Estimates for ideal, clean interfaces

| crystal | theory | work of separation [J/m²] |
|---|---|---|
| Fm$\bar{3}$m LaSb (100) on top of Fm$\bar{3}$m GdSb (100) | estimated r2SCAN+rVV10 | 1.34 |
| Pnnm Pd2B(010) on P4/mmm BaNb4O6(001) | estimated r2SCAN+rVV10 | 1.34 |